Estimates, from a fitted model

Columns: ML-estimated C12 [gigapascals]; ML-estimated Debye temperature Θ_D [K]; ML-estimated volume per atom [Å³ per atom]; ML-estimated shear modulus μ [GPa]; ML-estimated room-temperature thermal conductivity [W/(m K)]
Gd0.7Tb0.3 intermetallic is 24.6, 170, 33, 22, 6.2
Ta0.7Zr0.3 intermetallic is 113, 190, 19.8, 35, 15.1
Tb0.96Gd0.04 intermetallic is 25.2, 170, 32, 23, 6.8
As2Te is 27.2, 220, 25, 25, 1.76
praseodymium indium cobalt oxide (Pr0.05In0.95CoO3) is 153, 470, 10.2, 90, 5.8
silver selenide (Ag7Se4) is 49.9, 170, 21, 15, 0.324
vanadium iron fluoride (V0.15Fe0.85F2) is 79, 410, 12.1, 33, 2.94
BaCd2 [P6422] is 20.7, 160, 31, 14, 10.4